Surrogate-model predictions

formula & space group & case & functional & result \\
\hline
monoclinic ZrO2 & P21/c & interstitial Be next to interstitial F & ML-predicted HSE06 & binding energy (positive if they attract) (between neutral defects) 3.31 eV \\
hexagonal La2O3 & P-3m1 & Al on La's site next to interstitial Li & estimated HSE06 & binding energy (positive if they attract) (Fermi level at mid-gap) 0.52 eV \\
3C-SiC & F-43m & Pt_Si–Co_i & estimated HSE06 & binding energy (positive if they attract) (Pt_Si(-1) + Co_i(+1) → Pt_Si–Co_i(0)) 1.55 eV \\
β-Ga2O3 & C2/m & Ta_Ga–H_i & ML-HSE06 & binding energy (positive if they attract) (Fermi level at the conduction band's bottom) 0.14 eV \\
Ge & - & Ga_Ge–Y_Ge & estimated HSE06 & binding energy (positive if they attract) (Ga_Ge(-1) + Y_Ge(-1) → Ga_Ge–Y_Ge(-2)) -0.49 eV \\
GaN & - & Be_i–H_i & ML-HSE06 & binding energy (positive if they attract) (Be_i(+2) + H_i(+1) → Be_i–H_i(+3)) -0.73 eV \\
GaP & - & Fe_Ga–Sr_Ga & ML-predicted HSE06 & binding energy (positive if they attract) (Fe_Ga(-1) + Sr_Ga(-1) → Fe_Ga–Sr_Ga(-2)) -0.22 eV \\
Si & - & S_Si–Na_i & ML-predicted HSE06 & binding energy (positive if they attract) (S_Si(0) + Na_i(+1) → S_Si–Na_i(+1)) 0.68 eV \\
ferroelectric orthorhombic HfO2 & - & N_O–N_O & ML-HSE06 & binding energy (positive if they attract) (N_O(0) + N_O(+1) → N_O–N_O(+1)) 2.31 eV \\
tetragonal SnO & - & In_Sn–Be_i & ML-HSE06 & binding energy (positive if they attract) (In_Sn(-1) + Be_i(+2) → In_Sn–Be_i(+1)) 0.69 eV \\
ZnSe & - & Ga_Se–Sc_Zn & surrogate HSE06 & binding energy (positive if they attract) (between neutral defects) 2.05 eV \\
AlN & - & Ba_Al–Na_Al & ML-predicted HSE06 & binding energy (positive if they attract) (Fermi level at the conduction band's bottom) -0.58 eV \\